{"formula": "lanthanum oxyselenide (La₂O₂Se)", "sg": "P3̄m1", "case": "Mg-on-La substitution (Mg_La)", "xc": "ML-HSE06 hybrid DFT", "remark": "further charges may be stable", "(0/−1) charge transition level above the VBM [eV]": 0.3}